Estimated by a model fitted to DFT

[ML-r2SCAN+rVV10] cubic TmAu(110)/tetragonal NiSi3P4(102) (remark: this method failed a lab check: work of separation): work of separation = 2.34 J/m²